A fitted model's guesses for possibly hypothetical materials

With ML-r²SCAN, we obtain for ScV2Al20 (P1) a heat of formation of -0.16 eV per atom.
Calculations on HgH2PO4 (P21/c) with ML-r2SCAN+rVV10 yield a heat of formation of -1.50 eV per atom.